Learned estimates of DFT results for materials that may not exist.

Calculations on Nb substituting for Ti (NbTi) in Mg6TiO8 in Fm-3m with ML-DD-RSH-CAM (remark: further charges may be stable) yield a (0/+) donor level above the valence band of 5.25 eV.
With ML-HSE06, we obtain for Ti substituting for Ga (TiGa) in CdGa4Sb4Se in R3m (remark: further charges may be stable) a (0/+) donor level above the valence band of 0.05 eV.
With ML-r2SCAN+rVV10 with HSE06 band edges, we obtain for Se substituting for As (SeAs) in ZnSnSbAs in Cc (remark: further charges may be stable) a (0/+) donor level above the valence band of 0.49 eV.
Calculations on interstitial As (As_i) in Ba3Ga2As4 in C2/c with ML-r2SCAN+rVV10 with HSE06 band edges (remark: further charges may be stable) yield a (0/+) donor level above the valence band of 0.29 eV.
With ML-r2SCAN with HSE06 band edges, we obtain for vanadium substituting for In in orthorhombic perovskite BiInO3 in Pna21 (remark: further charges may be stable) a (0/+) donor level above the valence band of 2.38 eV.
Calculations on a vacancy on the N sublattice (VN) in ordered Sr0.8Ca1.2SiCN4 in R-3 with ML-HSE06 (remark: further charges may be stable) yield a (0/+) donor level above the valence band of 3.30 eV.
Calculations on La on Ca's site in Ca3(PO4)2 in R-3m with ML-DD-RSH-CAM (remark: further charges may be stable) yield a (0/+) donor level above the valence band of 8.06 eV.
With ML-r2SCAN with HSE06 band edges, we obtain for vanadium substituting for Ir in IrCuS2 in Pnma (remark: further charges may be stable) a (0/+) donor level above the valence band of 0.30 eV.
With ML-HSE06, we obtain for Mg substituting for Ca (MgCa) in CaIn2O4 in Fd-3m (remark: further charges may be stable) a (0/+) donor level above the valence band of 0.41 eV.
With ML-DD-RSH-CAM, we obtain for Sb on Ge's site in GeS2 in P42/nmc (remark: further charges may be stable) a (0/+) donor level above the valence band of 1.58 eV.
Calculations on C substituting for O (CO) in K3Fe2O5 in R-3m with ML-HSE06 (remark: further charges may be stable) yield a (0/+) donor level above the valence band of 1.32 eV.
With ML-r2SCAN+rVV10 with HSE06 band edges, we obtain for Sn on In's site in AgIn2PSe2 in I-4m2 (remark: further charges may be stable) a (0/+) donor level above the valence band of 0.85 eV.
With ML-DD-RSH-CAM, we obtain for a vacancy on the S sublattice (VS) in AgMgAsS4 in I-4 (remark: further charges may be stable) a (0/+) donor level above the valence band of 1.00 eV.
Calculations on Au substituting for Br (AuBr) in ScOBr in Pmmn with ML-r2SCAN+rVV10 with HSE06 band edges (remark: further charges may be stable) yield a (0/+) donor level above the valence band of 1.78 eV.
Calculations on interstitial Cd in Cs2SrCdSb2 in Pmc21 with ML-DD-RSH-CAM (remark: further charges may be stable) yield a (0/+) donor level above the valence band of 0.83 eV.
Calculations on the H interstitial (H_i) in BeMo2O7 in P21 with ML-DD-RSH-CAM (remark: further charges may be stable) yield a (0/+) donor level above the valence band of 4.73 eV.